# A fitted model's guesses for real and hypothetical materials (not first-principles results)

Calculations on MnSc2TeO8 (Cmmm) with ML-r2SCAN+U yield a universal anisotropy of 1.8.
With ML-DFT (r2SCAN), we obtain for Al2 Ba4 Ga8 Ni3 Pt3 (P-4m2, No. 115) a universal anisotropy of 1.4.
Calculations on Ba2 La1 Si5 Sr2 (Immm, No. 71) with ML-DFT (r2SCAN) yield a universal anisotropy of 0.24.
With ML-r2SCAN+rVV10, we obtain for rock-salt terbium antimonide a universal anisotropy of 1.2.
With ML-DFT (r2SCAN), we obtain for Al1 Cr1 Pd1 S6 (P4_2nm, No. 102) a universal anisotropy of 1.5.
Calculations on Ce1 Mg4 S8 Sn1 (R3m, No. 160) with ML-DFT (r2SCAN) yield a universal anisotropy of 0.3.
With ML-DFT (r2SCAN), we obtain for Ac6 Co1 Se5 (C2/m, No. 12) a universal anisotropy of 0.9.
With ML-DFT (r2SCAN), we obtain for Bi1 Li4 Pb3 Tm4 (P-3m1, No. 164) a universal anisotropy of 0.5.
With ML-DFT (r2SCAN), we obtain for Ca2ScAl6Ge3 (P4/m) a universal anisotropy of 0.4.
Calculations on AlVIr6 (P-6m2) with ML-DFT (r2SCAN) yield a universal anisotropy of 0.15.
Calculations on Li3Hg3Sn (R3m) with ML-DFT (r2SCAN) yield a universal anisotropy of 2.4.
With ML-DFT (r2SCAN), we obtain for Cr1 Ir3 (P6_3/mmc, No. 194) a universal anisotropy of 0.15.
Calculations on Cu1 S1 Te1 Y1 (R3m, No. 160) with ML-DFT (r2SCAN) yield a universal anisotropy of 0.8.
With ML-DFT (r2SCAN), we obtain for Ag1 S1 Se2 Y4 (P2/m, No. 10) a universal anisotropy of 1.6.
With ML-DFT (r2SCAN), we obtain for Na3 O6 Sn2 Sr1 (P4/mmm, No. 123) a universal anisotropy of 0.28.
With ML-DFT (r2SCAN), we obtain for Co2 Fe1 Zr6 (C2/m, No. 12) a universal anisotropy of 0.6.